Approximate values from a learned model for known or invented materials.

We ran ML-r2SCAN with HSE06 band edges on P_Al in RbNbAlPO3 [I-4, #82] (remark: further charges may be stable) and found that its (+1/0) thermodynamic transition level above the valence band edge is 1.6 eV. We ran ML-r2SCAN with HSE06 band edges on Sr_i in Sr3UO6 (tristrontium uranate) [R-3, #148] (remark: further charges may be stable) and found that its (+1/0) thermodynamic transition level above the valence band edge is 3.3 eV. When Si_Zn in ZnGaON [Pca2_1, #29] is calculated with ML-r2SCAN with HSE06 band edges (remark: further charges may be stable), the (+1/0) thermodynamic transition level above the valence band edge is 2.6 eV. When Dy on La's site in La3GaO6 [Cmc21] is calculated with ML-r2SCAN with HSE06 band edges (remark: further charges may be stable; 4f levels left out), the (+1/0) thermodynamic transition level above the valence band edge is 0.8 eV. We ran ML-hybrid DFT (HSE06) on S_Cl in TaI2Cl2 [Immm, #71] (remark: further charges may be stable) and found that its (+1/0) thermodynamic transition level above the valence band edge is 0.5 eV. When V_Te in MgTePt3S6 [P1, #1] is calculated with ML-r2SCAN with HSE06 band edges (remark: further charges may be stable), the (+1/0) thermodynamic transition level above the valence band edge is 0.5 eV. When Al_Mg in spinel Er2MgSe4 is calculated with ML-r2SCAN+rVV10 with HSE06 band edges (remark: further charges may be stable; 4f levels left out), the (+1/0) thermodynamic transition level above the valence band edge is 2.2 eV. When Ga_i in InGaN2 [I-42d, #122] is calculated with ML-hybrid DFT (HSE06) (remark: further charges may be stable), the (+1/0) thermodynamic transition level above the valence band edge is 1.5 eV. When Sc_Sn in ZnSnO3 (zinc metastannate) [R3c, #161] is calculated with ML-r2SCAN with HSE06 band edges (remark: further charges may be stable), the (+1/0) thermodynamic transition level above the valence band edge is 0.4 eV. We ran ML-r2SCAN with HSE06 band edges on Mn_Cu in tetragonal chalcocite (copper(I) sulfide) (remark: further charges may be stable) and found that its (+1/0) thermodynamic transition level above the valence band edge is 1.4 eV. We ran ML-hybrid DFT (HSE06) on La_Ba in BaIn2O4 [P2_1/c, #14] (remark: further charges may be stable) and found that its (+1/0) thermodynamic transition level above the valence band edge is 2.7 eV. We ran ML-hybrid DFT (HSE06) on As_Se in AgYSe2 [R-3m, #166] (remark: further charges may be stable) and found that its (+1/0) thermodynamic transition level above the valence band edge is 0.1 eV. When interstitial Hf in GaCr3HfSe8 [R3m] is calculated with ML-r2SCAN+rVV10 with HSE06 band edges (remark: further charges may be stable), the (+1/0) thermodynamic transition level above the valence band edge is 1.0 eV. When S_P in Li3P7 (trilithium heptaphosphide) [P2_12_12_1, #19] is calculated with ML-r2SCAN with HSE06 band edges (remark: further charges may be stable), the (+1/0) thermodynamic transition level above the valence band edge is 1.3 eV. When H_i in Al2TiO5 (aluminum titanate) [Cmcm, #63] is calculated with ML-r2SCAN with HSE06 band edges (remark: further charges may be stable), the (+1/0) thermodynamic transition level above the valence band edge is 3.7 eV. When C_As in SbAs3Se6 [P2_1/m, #11] is calculated with ML-r2SCAN+rVV10 with HSE06 band edges (remark: further charges may be stable), the (+1/0) thermodynamic transition level above the valence band edge is 0.1 eV. When Au on S's site in Ag3AsS4 [Pmn21] is calculated with ML-hybrid DFT (HSE06) (remark: further charges may be stable), the (+1/0) thermodynamic transition level above the valence band edge is 0.7 eV. When Hf_Y in Y2O3 (yttrium oxide) [Pnma, #62] is calculated with ML-r2SCAN with HSE06 band edges (remark: further charges may be stable), the (+1/0) thermodynamic transition level above the valence band edge is 4.2 eV. When Ho on the Na site in double perovskite Cs2NaErCl6 is calculated with ML-hybrid DFT (HSE06) (remark: further charges may be stable; 4f levels left out), the (+1/0) thermodynamic transition level above the valence band edge is 6.1 eV. When interstitial O in Sr3SnO4 [Cm] is calculated with ML-r2SCAN with HSE06 band edges (remark: further charges may be stable), the (+1/0) thermodynamic transition level above the valence band edge is 0.3 eV. When S_P in GaPO4 (gallium phosphate) [P2_1, #4] is calculated with ML-DD-RSH-CAM (remark: further charges may be stable), the (+1/0) thermodynamic transition level above the valence band edge is 6.8 eV. We ran ML-r2SCAN with HSE06 band edges on Er_Ba in β-barium hexafluorozirconate (remark: further charges may be stable; 4f levels left out) and found that its (+1/0) thermodynamic transition level above the valence band edge is 7.3 eV. We ran ML-r2SCAN+rVV10 with HSE06 band edges on vanadium at the Zn position in CsCeZnS3 [Cmcm, #63] (remark: further charges may be stable) and found that its (+1/0) thermodynamic transition level above the valence band edge is 1.4 eV. We ran ML-r2SCAN with HSE06 band edges on a Nd-for-Pd substitution in Nb2Pd3Se8 [Pbam, #55] (remark: further charges may be stable; 4f levels left out) and found that its (+1/0) thermodynamic transition level above the valence band edge is 0.8 eV. We ran ML-r2SCAN+rVV10 with HSE06 band edges on interstitial O in TaOF3 [Cmcm] (remark: further charges may be stable) and found that its (+1/0) thermodynamic transition level above the valence band edge is 1.8 eV. We ran ML-r2SCAN with HSE06 band edges on V_N in Ca4HfN4 [Cmcm, #63] (remark: further charges may be stable) and found that its (+1/0) thermodynamic transition level above the valence band edge is 2.3 eV. We ran ML-r2SCAN+rVV10 with HSE06 band edges on Sb_Sn in SnGeS3 [P2_1/c, #14] (remark: further charges may be stable) and found that its (+1/0) thermodynamic transition level above the valence band edge is 1.4 eV. We ran ML-r2SCAN+rVV10 with HSE06 band edges on Sn_In in In3AlSb4 [P-43m, #215] (remark: further charges may be stable) and found that its (+1/0) thermodynamic transition level above the valence band edge is 0.9 eV. When Sn_Be in BeCdSn2P4 [I-4, #82] is calculated with ML-DD-RSH-CAM (remark: further charges may be stable), the (+1/0) thermodynamic transition level above the valence band edge is 1.4 eV. When F_S in CaSnS2 [P3, #143] is calculated with ML-r2SCAN+rVV10 with HSE06 band edges (remark: further charges may be stable), the (+1/0) thermodynamic transition level above the valence band edge is 1.0 eV. We ran ML-hybrid DFT (HSE06) on Vac_V in VNiGa [F-43m, #216] (remark: further charges may be stable) and found that its (+1/0) thermodynamic transition level above the valence band edge is 0.3 eV. When V_O in HfZrO4 (HZO) [I4_1/a, #88] is calculated with ML-DD-RSH-CAM (remark: further charges may be stable), the (+1/0) thermodynamic transition level above the valence band edge is 5.1 eV.